Q: What does ML-HSE06 give for InSnF$_{5}$ (C2/c, no. 15)?
A: The estimated bandgap energy is 4.0 eV.

Task: estimate the ML-HSE06 result for Y$_{2}$FeAlO$_{6}$ (P2$_{1}$/c, no. 14).
Answer: high-frequency dielectric constant 4.3

Task: estimate the ML-HSE06 result for Dy$_{3}$NbO$_{7}$ (P2$_{1}$, no. 4).
Answer: low-frequency dielectric constant 26

Q: What does ML-r2SCAN with HSE06 band edges give for a Mn substitutional on Si ($\mathrm{Mn_{Si}}$) in Mg$_{2}$Si$_{2}$AsP$_{3}$ (C2, no. 5) (remark: further charges may be stable)?
A: The E(0/-1) - E$_{VBM}$ is 1.0 eV.

Task: estimate the ML-r2SCAN with HSE06 band edges result for the Hf$_{3}$Rh$_{5}$/c-BN (001) interface (remark: this method failed a lab check).
Answer: Schottky barrier height for electrons 3.4 eV

Task: estimate the ML-r2SCAN+rVV10 result for amorphous Ge41Te52Se7 (remark: a learned potential made the glass).
Answer: formation energy 0.0 eV atom⁻¹

Task: estimate the ML-r2SCAN+rVV10 result for Sn (100) in contact with La-terminated La$_{2}$SiO$_{5}$ (010) (remark: this method failed a lab check).
Answer: interface separation energy 0.6 J/m2

Q: What does ML-r2SCAN give for Sr$_{2}$PbCO$_{6}$ (P2$_{1}$/c, no. 14)?
A: The estimated bandgap energy is 1.6 eV.

Q: What does ML-r2SCAN give for Tl$_{2}$WSiO$_{5}$ (P4/nmm, no. 129)?
A: The effective mass of a hole (m*$_{h}$) is 2.2 mₑ.

Task: estimate the ML-HSE06 result for Fe on Cu's site in Cu2HgGeS4 (I-42m) (remark: further charges may be stable).
Answer: E(+1/0) - E$_{VBM}$ 1.0 eV

Task: estimate the ML-r2SCAN result for YMo$_{2}$Ga (Pmma, no. 51).
Answer: incompressibility 124 GPa

Q: What does an ML model of the study of a defect (r2SCAN+rVV10, against HSE06's band edges) give for Al on Sn's site in CdSnSbP (Cc) (remark: further charges may be stable)?
A: The formation energy of the defect with the Fermi level at mid-gap, under growth conditions that favour it is 0.6 eV.

Task: estimate the ML-r2SCAN result for Ta$_{2}$(H$_{3}$PO$_{4}$)(SeO$_{4}$) (Pc, no. 7).
Answer: low-frequency dielectric constant 13

Q: What does ML-DD-RSH-CAM give for an interstitial H atom ($\mathrm{H_{i}}$) in calcium molybdate (I4$_{1}$/a, no. 88) (remark: further charges may be stable)?
A: The E(0/-1) - E$_{VBM}$ is 5.7 eV.

Q: What does ML-r2SCAN give for Li2CeB12 (I4/mmm)?
A: The ΔE$_{f}$ is -0.4 eV atom⁻¹.

Q: What does ML-r2SCAN+rVV10 give for a dilute Ni solute in bismuth (R$\bar{3}$m, no. 166)?
A: The enthalpy of dissolution of the solute from its elemental form is 1.8 eV.

Q: What does ML-r2SCAN give for PtCu$_{2}$Ag$_{5}$ (P4/mmm, no. 123)?
A: The incompressibility is 132 GPa.

Task: estimate the ML-r2SCAN+rVV10 result for bilayer Sr3Fe2O5Br2 (remark: this method failed a lab check).
Answer: separation energy per unit area 0.32 J/m2

Q: What does ML-r2SCAN give for Zr$_{2}$ScV$_{14}$Ni$_{23}$Rh$_{28}$ (R$\bar{3}$m, no. 166)?
A: The estimated bandgap energy is 0.0 eV.

Task: estimate the ML-r2SCAN result for amorphous N34B47Co15Ta4 (remark: a learned potential made the glass; the modulus is about 15% above a fully relaxed glass's).
Answer: modulus of elasticity in tension 169 GPa

Task: estimate the ML-r2SCAN result for a dilute Hf solute in face-centered cubic aluminum.
Answer: enthalpy of dissolution of the solute from its elemental form -1.1 eV

Q: What does ML-HSE06+SOC give for a CdS$_{1-x}$Se$_{x}$ (x = 0.3125)/In$_{0.25}$Al$_{0.75}$As$_{0.1875}$Sb$_{0.8125}$ heterostructure (substrate: InAs(001)) (remark: this method failed a lab check)?
A: The conduction band offset (In$_{0.25}$Al$_{0.75}$As$_{0.1875}$Sb$_{0.8125}$ relative to CdS$_{0.6875}$Se$_{0.3125}$) is 1.2 eV.

Q: What does ML-HSE06 give for LiAg$_{7}$Rh$_{8}$S$_{16}$ (P1, no. 1)?
A: The estimated bandgap energy is 1.2 eV.

Q: What does ML-BEEF-vdW, on RPBE's structures give for Ca$_{2}$AgSn$_{2}$(112) (I4$_{1}$/amd, no. 141)?
A: The adsorption energy ΔE$_{ads}$ of CO calculated with the BEEF-vdW functional is -0.6 eV.